# Approximate values from a learned model (not simulated directly)

Q: What does ML-DD-RSH-CAM give for Gaᵢ in YGa₂N₃ (P3̄m1) (remark: further charges may be stable)?
A: The charge-state transition level (+/0) referenced to the VBM is 2.6 eV.